Machine-learning estimates, not calculations

ML-estimated HSE run on ZrSiO4 (space group I41/amd), C diffusing interstitially, zircon-type, charge state +4 finished: migration barrier = 1.96 eV
ML-estimated HSE run on bixbyite In2O3 (space group Ia-3), Li–W complex (Li_{i}–W_{In}) (remark: shallow levels aren't counted) finished: transition level below conduction band (+3/+2) = 0.05 eV
ML-estimated HSE run on ferroelectric orthorhombic HfO2, O–As complex (O_{Hf}–As_{O}) finished: binding energy (positive if they attract) (As_O(-1) + O_Hf(-2) → As_O–O_Hf(-3)) = 1.97 eV
ML-predicted HSE run on BN (space group F-43m), K–Si complex (K_{i}–Si_{B}) finished: binding energy (positive if they attract) (Si_B(+1) + K_i(+1) → Si_B–K_i(+2)) = -0.69 eV
ML-estimated HSE run on 4H-SiC (space group P63mc), C on Si's site next to Ru on C's site (remark: shallow levels aren't counted) finished: transition level above valence band (+1/0) = 2.1 eV
ML-HSE run on alpha-quartz GeO2 (space group P3121), Cu–Cu complex (Cu_{i}–Cu_{Ge}) finished: binding energy (positive if they attract) (Cu_Ge(-3) + Cu_i(+1) → Cu_Ge–Cu_i(-2)) = 3.36 eV
ML-predicted HSE run on InP (space group F-43m), Re migration by the interstitial mechanism, zinc-blende, charge +3 finished: migration barrier = 1.63 eV
ML-HSE run on wurtzite AlN (space group P63mc), Mn on Al's site next to Si on Al's site finished: binding energy (positive if they attract) (Mn_Al(-1) + Si_Al(+1) → Mn_Al–Si_Al(0)) = 0.67 eV
ML-predicted r²SCAN run on NiSi2 (space group Fm-3m), C migration by the vacancy mechanism, fluorite-type, on Ni's site, paired with a vacancy of Ni finished: migration barrier = 2.81 eV
ML-HSE run on periclase (MgO), P–Hf complex (P_{O}–Hf_{Mg}) (remark: shallow levels aren't counted) finished: transition level above valence band (0/-1) = 6.13 eV
surrogate HSE run on 2H-MoS2 (space group P63/mmc), H–Be complex (H_{i}–Be_{Mo}) finished: binding energy (positive if they attract) (Fermi level at the valence band's top) = 1.01 eV
surrogate HSE run on wurtzite GaN, Cl–Ca complex (Cl_{i}–Ca_{Ga}) (remark: shallow levels aren't counted) finished: transition level above valence band (0/-1) = 2.78 eV